Be<sub>2</sub>CdMgS<sub>3</sub>Te<sub>4</sub>V<sub>3</sub> (P-1) was studied in ML-DD-r2SCANH with spin-orbit coupling, where its DD-r2SCANH minimum direct gap minus fundamental gap equals 0.071 eV.
NaSe<sub>2</sub>Y (R-3m) was studied in ML-DD-r2SCANH with spin-orbit coupling, where its DD-r2SCANH minimum direct gap minus fundamental gap equals 1.020 eV.
Y6Be3Ga2Bi2Te18 (Pm) was studied in ML-DD-r2SCANH with spin-orbit coupling, where its DD-r2SCANH minimum direct gap minus fundamental gap equals 0.029 eV.
In3SnS4 (Pm) was studied in ML-DD-r2SCANH with spin-orbit coupling, where its DD-r2SCANH minimum direct gap minus fundamental gap equals 0.268 eV.
CGa<sub>4</sub>O<sub>4</sub> (Cmc2<sub>1</sub>) was studied in ML-DD-r2SCANH, where its DD-r2SCANH minimum direct gap minus fundamental gap equals 0.013 eV.
BaSrHf2S6 (R3c) was studied in ML-DD-r2SCANH with spin-orbit coupling, where its DD-r2SCANH minimum direct gap minus fundamental gap equals 0.012 eV.
Ba<sub>2</sub>O<sub>7</sub>TeTh (P2<sub>1</sub>/c) was studied in ML-DD-r2SCANH with spin-orbit coupling, where its DD-r2SCANH minimum direct gap minus fundamental gap equals 0.070 eV.
Within ML-DD-r2SCANH with spin-orbit coupling, NaAl2SnP3 (R3m) is found to have a DD-r2SCANH minimum direct gap minus fundamental gap of 0.800 eV.
MoO<sub>4</sub>Sn (I4<sub>1</sub>/a) was studied in ML-DD-r2SCANH with spin-orbit coupling, where its DD-r2SCANH minimum direct gap minus fundamental gap equals 0.129 eV.
Within ML-DD-r2SCANH with spin-orbit coupling, In2ZnSiTe4 (I-4) is found to have a DD-r2SCANH minimum direct gap minus fundamental gap of 0.194 eV.
ordered K<sub>0.8</sub>Rb<sub>1.2</sub>IN<sub>3</sub> (P4/mbm) was studied in ML-DD-r2SCANH with spin-orbit coupling, where its DD-r2SCANH minimum direct gap minus fundamental gap equals 0.006 eV.
Within ML-DD-r2SCANH with spin-orbit coupling, GaNbO<sub>8</sub>Zr<sub>2</sub> (I-42m) is found to have a DD-r2SCANH minimum direct gap minus fundamental gap of 0.109 eV.
Within ML-DD-r2SCANH with spin-orbit coupling, LaAl2P3 (Cmc21) is found to have a DD-r2SCANH minimum direct gap minus fundamental gap of 0.114 eV.
Within ML-DD-r2SCANH with spin-orbit coupling, AlBaFO<sub>4</sub>Si (P2<sub>1</sub>/c) is found to have a DD-r2SCANH minimum direct gap minus fundamental gap of 0.010 eV.
KO<sub>2</sub>Sb (Cc) was studied in ML-DD-r2SCANH with spin-orbit coupling, where its DD-r2SCANH minimum direct gap minus fundamental gap equals 0.056 eV.
Au<sub>3</sub>O<sub>2</sub>Rb<sub>5</sub> (Pbam) was studied in ML-DD-r2SCANH with spin-orbit coupling, where its DD-r2SCANH minimum direct gap minus fundamental gap equals 0.041 eV.
LiAsSe2 (Cc) was studied in ML-DD-r2SCANH with spin-orbit coupling, where its DD-r2SCANH minimum direct gap minus fundamental gap equals 0.061 eV.
Al<sub>6</sub>La<sub>3</sub>Lu<sub>2</sub>O<sub>40</sub>Rh<sub>6</sub>V<sub>9</sub> (Pn-3) was studied in ML-DD-r2SCANH with spin-orbit coupling, where its DD-r2SCANH minimum direct gap minus fundamental gap equals 0.025 eV.
Within ML-DD-r2SCANH with spin-orbit coupling, ordered Mg<sub>0.5</sub>Zn<sub>0.5</sub>SnAs<sub>2</sub> (I-4) is found to have a DD-r2SCANH minimum direct gap minus fundamental gap of 0.000 eV.
Within ML-DD-r2SCANH with spin-orbit coupling, TaNdO4 (Pnna) (remark: 4f levels left out) is found to have a DD-r2SCANH minimum direct gap minus fundamental gap of 0.039 eV.
K2Pd3SeS3 (C2/c) was studied in ML-DD-r2SCANH with spin-orbit coupling, where its DD-r2SCANH minimum direct gap minus fundamental gap equals 0.067 eV.
Within ML-DD-r2SCANH with spin-orbit coupling, CaF<sub>6</sub>Ra<sub>2</sub> (P4<sub>2</sub>/mnm) is found to have a DD-r2SCANH minimum direct gap minus fundamental gap of 0.019 eV.
GaLiMn<sub>2</sub>S<sub>6</sub> (P2<sub>1</sub>/c) was studied in ML-DD-r2SCANH with spin-orbit coupling, where its DD-r2SCANH minimum direct gap minus fundamental gap equals 0.071 eV.
AgTl5Hf2(BO3)8 (R-3) was studied in ML-DD-r2SCANH with spin-orbit coupling, where its DD-r2SCANH minimum direct gap minus fundamental gap equals 0.107 eV.
Within ML-DD-r2SCANH with spin-orbit coupling, Sc2HfO5 (Amm2) is found to have a DD-r2SCANH minimum direct gap minus fundamental gap of 0.045 eV.
Within ML-DD-r2SCANH with spin-orbit coupling, Bi<sub>3</sub>CHfLu<sub>3</sub>O<sub>13</sub> (P2<sub>1</sub>/m) is found to have a DD-r2SCANH minimum direct gap minus fundamental gap of 0.076 eV.
AsBa<sub>3</sub>N (P6<sub>3</sub>/mmc) was studied in ML-DD-r2SCANH with spin-orbit coupling, where its DD-r2SCANH minimum direct gap minus fundamental gap equals 0.008 eV.
GeO<sub>42</sub>P<sub>14</sub>S<sub>2</sub>Ti<sub>7</sub> (P2<sub>1</sub>/c) was studied in ML-DD-r2SCANH, where its DD-r2SCANH minimum direct gap minus fundamental gap equals 0.020 eV.
Within ML-DD-r2SCANH with spin-orbit coupling, ThTeO5 (C2/c) is found to have a DD-r2SCANH minimum direct gap minus fundamental gap of 0.151 eV.
Within ML-DD-r2SCANH with spin-orbit coupling, Bi7Nb3O18 (P1) is found to have a DD-r2SCANH minimum direct gap minus fundamental gap of 0.143 eV.
Within ML-DD-r2SCANH, TlLiS2O7 (P-1) is found to have a DD-r2SCANH minimum direct gap minus fundamental gap of 0.051 eV.
Within ML-DD-r2SCANH with spin-orbit coupling, Co<sub>7</sub>Mg<sub>4</sub>Mn<sub>4</sub>Na<sub>15</sub>O<sub>30</sub> (C2) is found to have a DD-r2SCANH minimum direct gap minus fundamental gap of 0.033 eV.